Machine-learning estimates, not calculations

- C2/m TaSb₂(10-1) covered by P4₂/mnm IrO₂(101): ML-estimated r2SCAN+rVV10 ideal work of separation 2.36 J/m²
- P6₃/mmc Tm(0001) covered by C2/m NbSb₂(001): ML-estimated r2SCAN+rVV10 ideal work of separation 3.27 J/m²
- C-terminated ζ-Fe2N-structured W₂C(110) with a NiAl(110) overlayer: ML-estimated r2SCAN+rVV10 (remark: this method has passed no lab check, and failed one on pairs that react) ideal work of separation 2.6 J/m²
- Pnma NiSi(001) covered by Pm-3n Cr₃Si(100): ML-estimated r2SCAN+rVV10 ideal work of separation 3.97 J/m²
- I4/mcm Mo2B(001) on Fm-3m Al(110): ML-estimated r2SCAN+rVV10 ideal work of separation 3.75 J/m²
- P42/mnm TaO2(110) on P4/nmm LaOCl(001): ML-estimated r2SCAN+rVV10 (remark: this method failed a lab check: work of separation) ideal work of separation 0.66 J/m²
- Cmcm Hf₃AlN(021) covered by P6₃/mmc Ho(0001): ML-estimated r2SCAN+rVV10 ideal work of separation 3.2 J/m²
- Pmn2₁ Ag₃PS₄(010) covered by Pm-3m TiTc(111): ML-estimated r2SCAN+rVV10 (remark: this method failed a lab check: work of separation) ideal work of separation 3.15 J/m²
- Fm-3m Au(100) covered by Cmcm YSi(010): ML-estimated r2SCAN+rVV10 ideal work of separation 2.84 J/m²
- P6/mmm LaZn₅(10-10) covered by R-3m Bi(01-12): ML-estimated r2SCAN+rVV10 ideal work of separation 1.69 J/m²
- P6/mmm NbAu₂(10-11) covered by Pmmn Cu₃Sn(001): ML-estimated r2SCAN+rVV10 ideal work of separation 2.52 J/m²
- F-43m NbFeSb(110) covered by F-43m InP(110): ML-estimated r2SCAN+rVV10 ideal work of separation 2.5 J/m²